Read every value below as a machine-learned estimate of what the stated method would give, not as a calculation or measurement. Some random noise has been added.

The ML-predicted HSE06 number for the total binding energy (neutral cluster relative to all its separate neutral parts, positive if bound) of the In2MgV complex in Ge (Fd-3m) is 3.1 eV.
This section concerns the defect in Ge (Fd-3m) made by adding W at an interstitial site to the vacancy-dopant cluster Sn4V (remark: all defects neutral), whose stepwise interstitial binding energy in ML-predicted HSE06 is 2.2 eV.
Result for a single Bi2V defect in Si after capturing a single Ni interstitial, ML-predicted HSE06 level, interstitial detachment energy (cost of moving the added interstitial far from the cluster, all species neutral): about 1.9 eV.
Using ML-predicted HSE06, we find that the neutral-state binding energy for the Li interstitial directly beside an extra O atom between lattice sites in SiGe, ordered as zinc blende (the real alloy is random) is 0.5 eV.
In the ML-predicted HSE06 description of a vacancy decorated with one Al and three Sn on adjacent substitutional sites in silicon (remark: all defects neutral), the total cluster binding energy is about 3.6 eV.
For Li occupying one Si site directly beside substitutional In on the Ge site in SiGe, ordered as zinc blende (the real alloy is random), the binding energy (drop in energy from two distant neutral defects to one neutral pair) at the ML-predicted HSE06 level of theory is about 1.33 eV.
Result for interstitial Nb attached to the dopant-decorated vacancy Te2V in germanium, ML-predicted HSE06 level, interstitial detachment energy (cost of moving the added interstitial far from the cluster, all species neutral): 2.58 eV.
Applied to a complex of one vacancy and one In and two Ga on adjoining lattice sites in germanium, ML-predicted HSE06 gives the total binding energy (energy released on assembling the neutral cluster from isolated neutral defects) as 2.25 eV.
ML-predicted HSE06 predicts the binding energy (neutral pair relative to its separate neutral parts, positive if bound) for an interstitial Hf atom directly beside the Fe_Si substitutional defect in Si (Fd-3m) to be 2.3 eV.
Modelling a defect pair in germanium with one N atom in place of a host Ge atom next to the O_i defect with ML-predicted HSE06, one finds that the pair dissociation energy (energy needed to split the neutral pair into isolated neutral defects) is 1.1 eV.
Property: total binding energy; system: a dopant-vacancy complex of composition Mg2Ge2V in silicon (remark: all defects neutral); ML-predicted HSE06 value: 5.4 eV.
With exchange and correlation described by ML-predicted HSE06, the defect-pair binding energy for the nearest-neighbour configuration of Hf substituting for Ge and one La atom in place of a host Ge atom in germanium (remark: all defects neutral) is about 2.3 eV.
The ML-predicted HSE06 number for the attachment energy (one extra neutral interstitial joining a neutral cluster, positive if bound) of Co at an interstitial site bound to a vacancy whose nearest neighbours include three Se in Si (Fd-3m) is 1.5 eV.
For the neutral binding energy (referenced to the two isolated neutral defects, positive if pairing is favoured) for the first-neighbour pair formed by a single B interstitial and one Mn atom in place of a host Ge atom in SiGe, the ML-predicted HSE06 value is about 3.7 eV.
The ML-predicted HSE06 value of the complex binding energy (sum of the two neutral formation energies minus that of the neutral pair) for an extra N atom between lattice sites with one F atom in an interstitial position as its nearest neighbour in germanium is about 1.9 eV.
Our ML-predicted HSE06 estimate of the binding energy (energy released when two neutral defects form a neutral pair) for an interstitial Fe atom directly beside Sc on the Ge sublattice in SiGe is about 2.21 eV.
The entry for the first-neighbour pair formed by a single Se atom replacing Si and the Sn_Si substitutional defect in silicon (remark: all defects neutral) records the ML-predicted HSE06 defect-pair binding energy as 0.92 eV.
